Surrogate-model predictions

Compound	System	Functional	Remark	Transition level above valence band (-2/-4) [eV]
baddeleyite-type HfO2	C dopant on an O site adjacent to a Ni dopant on a Hf site	estimated HSE06	shallow levels aren't counted	3.92